# Surrogate-model predictions for possibly hypothetical materials

FeCrB metallic glass (atomic ratio Fe:Cr:B = 60:23:17) by ML-DFT (r2SCAN) (remark: a learned potential made the glass) -> density ρ 7.1 g/cm³
amorphous Ta46Al44Ti10 oxide by ML-DFT (r2SCAN) (remark: a learned potential made the glass) -> ε(0) 14